Machine-learning estimates, not calculations

Calculations on bcc tungsten(100)/trigonal BaMg2As2(0001) with ML-predicted r2SCAN+rVV10 (remark: this method failed a lab check: work of separation) yield a work of separation of 2.4 J/m².

With ML-predicted r2SCAN+rVV10, we obtain for P-3m1 Sb2Te(0001) on Pbcn V2C(010) a work of separation of 2.1 J/m².

Calculations on cubic YIr2(111)/ilmenite-type calcium stannate (0001) with ML-predicted r2SCAN+rVV10 (remark: this method failed a lab check: work of separation) yield a work of separation of 2.2 J/m².

Calculations on monoclinic niobium ditelluride (10-1)/rock-salt potassium iodide (100) with ML-predicted r2SCAN+rVV10 (remark: this method failed a lab check: work of separation) yield a work of separation of 0.2 J/m².

Calculations on tetragonal cadmium diarsenide (100)/orthorhombic barium hydride (001) with ML-predicted r2SCAN+rVV10 yield a work of separation of 0.9 J/m².

Calculations on β′-NbRu(101)/rhombohedral SrNiF6(11-20) with ML-predicted r2SCAN+rVV10 (remark: this method failed a lab check: work of separation) yield a work of separation of 4.8 J/m².

With ML-predicted r2SCAN+rVV10, we obtain for trigonal tantalum hemicarbide (10-10)/cubic germanium telluride (100) (remark: this method failed a lab check: work of separation) a work of separation of 3.4 J/m².

With ML-predicted r2SCAN+rVV10, we obtain for hexagonal niobium nitride (10-12)/tetragonal manganese aluminum (001) a work of separation of 4 J/m².